compound & functional & remark & formation energy per atom (E$_{form}$) [eV per atom] \\
\hline
glassy Ti$_{0.71}$Sr$_{0.21}$Nb$_{0.08}$O$_{1.83}$ & ML-r2SCAN+rVV10 & a learned potential made the glass & -3.33 \\